# Values estimated by a neural network for real and hypothetical materials (not simulated directly)

| formula | space group | functional | remark | result |
|---|---|---|---|---|
| film of tetragonal VNi3 (001) on monoclinic HfO2 (11-1) | - | ML-r²SCAN+rVV10 with HSE06 band edges | this method failed a lab check | n-type barrier height 1.65 eV |
| ZrV2MoO10 | I4_1cd, tetragonal | ML-HSE06 hybrid DFT | - | predicted band gap E_g 3.43 eV |